Estimates from a network trained on simulations for known or invented materials:

When the (112) face of titanium selenide (TiSe4) (P4/mcc) is calculated with ML-r2SCAN, the surface energy is 0.22 J/m2.
When hafnium indium aluminum carbide (Hf4InAlC2) (P-6m2) is calculated with ML-r2SCAN, the plasma frequency is 4.06 eV.
When strontium-gallium-bismuth-selenium glass (35 at.% Sr, 21 at.% Ga, 10 at.% Bi and 34 at.% Se) is calculated with ML-r2SCAN (remark: a learned potential made the glass), the static dielectric constant is 17.0.
We ran ML-r2SCAN on intermetallic Rh3Zn (P63/mmc) (remark: without LO-TO splitting) and found that its highest zone-center phonon is 239 cm-1.
We ran ML-r²SCAN+rVV10 on Bi2Ru2O7(110) on top of MgSiAs2(110), fit 2 (remark: this method failed a lab check) and found that its work of separation is 1.66 J/m².
We ran an ML model of a dielectric-dependent hybrid + SOC on K0.5Ag0.5NbO3/La0.5Bi0.5Al0.25Sc0.75O3 on NdScO3(001) (remark: this method failed a lab check) and found that its hole barrier from the first layer into the second is -0.40 eV.
When strontium molybdenum vanadium oxide (Sr3MoV2O9) (C2) is calculated with ML-r²SCAN+U and HSE06, the static dielectric constant is 33.4.
When gallium-silicon-selenium-sulfur glass (6 at.% Ga, 20 at.% Si, 5 at.% Se and 69 at.% S) is calculated with an ML model of a learned potential, the density is 1.99 g/cm³.
We ran ML-r2SCAN on intermetallic Y3PtGa3Sn2(0001) surface (P-62m) and found that its work function is 4.23 eV.
We ran ML-r2SCAN on the (130) face of molybdenum palladium carbide (Mo3PdC) (Cmcm) and found that its surface energy is 2.17 J/m2.
We ran ML-HSE06 on titanium tin oxide (TiSn2O6) (Pbcn) and found that its estimated band gap is 4.24 eV.
When Zr5Sc8Sb3As6 (I4mm) is calculated with ML-r2SCAN, the shear modulus is 57 GPa.
When neutral V_O in C6H12N10O3 (P-1) (O-rich) is calculated with ML-r2SCAN, the formation energy is 1.72 eV.
When the junction between In0.875Ga0.125As and Zn0.1875Cd0.8125Te on a (001) InP substrate is calculated with ML-HSE06 + SOC (remark: this method failed a lab check), the electron barrier from the first layer into the second is 0.97 eV.
We ran ML-r²SCAN+rVV10 on the (21-1) surface of SrIn2As2 (P2/m) (from the bulk band edges) and found that its ionization potential is 3.64 eV.
When ZnAl2SiN4 (Pc) is calculated with ML-HSE06, the electronic permittivity is 4.34.